Estimated by a model fitted to DFT

## baddeleyite (ZrO2), one Hf atom in place of a host Zr atom and Ba substituting for Zr side by side
estimated HSE06 results
remark: shallow levels aren't counted
ε(0/-2) above the valence band maximum: 1.59 eV

## monoclinic HfO2, Re replacing a Hf atom beside F at an O site
surrogate HSE06 results
remark: shallow levels aren't counted
+3/+2 thermodynamic level (from VBM): 2.35 eV